Machine-learning estimates, not calculations

{"compound": "m-ZrO2", "system": "nearest-neighbor pair of a F atom at an interstitial site and In substituting for Zr", "method": "ML-estimated HSE06", "binding energy (positive if they attract) (In_Zr(0) + F_i(0) → In_Zr–F_i(0)) [eV]": 1.46}
{"compound": "zinc-blende AlAs", "system": "Ag on the Al sublattice with In at a site normally held by Al as its nearest neighbour", "method": "ML-predicted HSE06", "binding energy associated with Ag_Al(-2) + In_Al(0) → Ag_Al–In_Al(-2) [eV]": -0.01}
{"compound": "zinc-blende SiC", "system": "1NN complex of one H atom in an interstitial position with Ge substituting for Si", "method": "surrogate HSE06", "binding energy with the Fermi level at mid-gap [eV]": 0.13}
{"compound": "α-quartz SiO2", "system": "one Sr atom in place of a host Si atom as a nearest neighbour of a vacant Si site", "method": "ML-predicted HSE06", "pair binding energy (Sr_Si(-2) + v_Si(-4) → Sr_Si–v_Si(-6)) [eV]": -1.83}
{"compound": "Hf0.5Zr0.5O2 in hafnia's polar orthorhombic form, with Hf and Zr in alternate (001) planes", "system": "nitrogen atom at an interstitial site beside substitutional tellurium on the oxygen sublattice", "method": "estimated HSE06", "binding energy (positive if they attract) (Te_O(+2) + N_i(+2) → Te_O–N_i(+4)) [eV]": 0.16}
{"compound": "germanium", "system": "S_Ge-N_i pair", "method": "estimated HSE06", "binding energy (positive if they attract) (S_Ge(0) + N_i(0) → S_Ge–N_i(0)) [eV]": 1.42}
{"compound": "monoclinic HfO2", "space_group": "P21/c", "system": "Te in place of one O atom paired with a Li interstitial", "method": "ML-estimated HSE06", "binding energy (positive if they attract) (Te_O(+2) + Li_i(+1) → Te_O–Li_i(+3)) [eV]": -0.02}
{"compound": "bixbyite In2O3", "system": "Be_In-W_In pair", "method": "estimated HSE06", "binding energy (positive if they attract) (between neutral defects) [eV]": 2.91}
{"compound": "2H-MoS2", "space_group": "P63/mmc", "system": "Nb_Mo-Te_S pair", "method": "surrogate HSE06", "binding energy (attraction positive) for Nb_Mo(-1) + Te_S(0) → Nb_Mo–Te_S(-1) [eV]": 0}
{"compound": "wurtzite GaN", "system": "first-neighbour pair formed by W at a site normally held by Ga and Se substituting for N", "method": "estimated HSE06", "defect-pair binding energy for Se_N(+1) + W_Ga(0) + e⁻ → Se_N–W_Ga(0) [eV]": 0.51}
{"compound": "zinc-blende BAs", "system": "Cu atom occupying a B site next to a La_B substitution", "method": "surrogate HSE06", "binding energy (Fermi level at mid-gap) [eV]": 0.27}
{"compound": "silicon", "system": "Cl_Si-Pt_Si pair", "method": "surrogate HSE06", "binding energy, neutral complex from neutral partners [eV]": 2.03}
{"compound": "rutile SnO2", "system": "nearest-neighbor pair of substitutional silicon on the tin sublattice and aluminum at a tin site", "method": "ML-HSE06", "binding energy for all-neutral constituents [eV]": 0.51}
{"compound": "bulk 2H-WSe2", "system": "1NN complex of the Be_i defect with the La_W substitutional defect", "method": "ML-predicted HSE06", "binding energy with the Fermi level at the valence band's top [eV]": 0.79}
{"compound": "C", "space_group": "Fd-3m", "system": "1NN complex of Si on the C sublattice with the B-on-C substitution", "method": "estimated HSE06", "neutral complex dissociation energy [eV]": 0.29}
{"compound": "wurtzite ZnO", "system": "complex of an extra Cu atom between lattice sites and an interstitial H atom at nearest-neighbour separation", "method": "ML-HSE06", "binding energy (positive if they attract) (Cu_i(+1) + H_i(+1) → Cu_i–H_i(+2)) [eV]": -0.3}